Output of a DFT surrogate for real and hypothetical materials (not first-principles results).

AlP/Al$_{0.8125}$In$_{0.1875}$As, pseudomorphic on GaAs(001); ML-HSE06 + spin-orbit coupling (remark: this method failed a lab check); hole barrier from the first layer into the second -0.54 eV
In0.1875Ga0.8125Sb/In0.125Al0.875As on GaSb(001); ML-HSE06 + spin-orbit coupling (remark: this method failed a lab check); hole barrier from the first layer into the second 0.85 eV
Zn$_{0.125}$Mg$_{0.875}$S$_{0.25}$Te$_{0.75}$/In$_{0.75}$Al$_{0.25}$As$_{0.5}$P$_{0.5}$, pseudomorphic on InAs(001); ML-HSE06 + spin-orbit coupling (remark: this method failed a lab check); hole barrier from the first layer into the second -0.51 eV
Al$_{0.8125}$In$_{0.1875}$N/In$_{0.25}$Al$_{0.3125}$Ga$_{0.4375}$N, pseudomorphic on GaN(0001); ML-HSE06 + spin-orbit coupling (remark: this method failed a lab check); hole barrier from the first layer into the second -0.35 eV
Al$_{0.6875}$In$_{0.3125}$N/In$_{0.0625}$Al$_{0.5625}$Ga$_{0.375}$N, pseudomorphic on GaN(0001); ML-HSE06 + spin-orbit coupling (remark: this method failed a lab check); hole barrier from the first layer into the second 0.29 eV
AlSb$_{0.5625}$As$_{0.4375}$/AlAs, pseudomorphic on Zn$_{0.125}$Cd$_{0.875}$Se(001); ML-HSE06 + spin-orbit coupling (remark: this method failed a lab check); hole barrier from the first layer into the second 0.34 eV
Si$_{0.1875}$Ge$_{0.6875}$Sn$_{0.125}$/Si, pseudomorphic on GaAs(001); ML-HSE06 + spin-orbit coupling (remark: this method failed a lab check); hole barrier from the first layer into the second 0.71 eV
Al$_{0.0625}$Ga$_{0.9375}$As$_{0.4375}$Sb$_{0.5625}$/In$_{0.625}$Al$_{0.375}$As$_{0.9375}$P$_{0.0625}$, pseudomorphic on In$_{0.75}$Ga$_{0.25}$P(001); ML-HSE06 + spin-orbit coupling (remark: this method failed a lab check); hole barrier from the first layer into the second 0.67 eV
Ge/In$_{0.25}$Al$_{0.3125}$Ga$_{0.4375}$As, pseudomorphic on Si$_{0.6875}$Ge$_{0.3125}$(001); ML-HSE06 + spin-orbit coupling (remark: this method failed a lab check); hole barrier from the first layer into the second 0.66 eV
Ga$_{0.5625}$In$_{0.4375}$As/In$_{0.75}$Ga$_{0.25}$P$_{0.625}$Sb$_{0.375}$, pseudomorphic on InP(001); ML-HSE06 + spin-orbit coupling (remark: this method failed a lab check); hole barrier from the first layer into the second -0.29 eV
AlSb$_{0.5}$P$_{0.5}$/Al$_{0.25}$In$_{0.75}$P, pseudomorphic on Si$_{0.5}$Ge$_{0.5}$(001); ML-HSE06 + spin-orbit coupling (remark: this method failed a lab check); hole barrier from the first layer into the second 0.59 eV
CdS0.5625Te0.4375/In0.25Al0.75As0.6875Sb0.3125 on In0.875Al0.125As(001); ML-HSE06 + spin-orbit coupling (remark: this method failed a lab check); hole barrier from the first layer into the second -0.54 eV